Bi3Ta on amorphous SiO2 by ML-r²SCAN (remark: a learned potential made the glass; this method failed a lab check) -> effective work function 4.11 eV
ZrNb5IrPdC (#147), (10-10) surface by an ML model of the study of adsorption in HSE06 (starting from r2SCAN's structures) -> ΔE_S* (HSE06) -3.47 eV
glassy Si0.84Sr0.16O0.58N0.84 by ML-r²SCAN (remark: a learned potential made the glass) -> static relative permittivity 8.4
Zn4Ga4Ag3Au intermetallic (#26) by ML-r²SCAN -> G 24.5 GPa